SrSnV2MoO11 (space group Cc) | ML-HSE06 | high-frequency relative permittivity: 3.63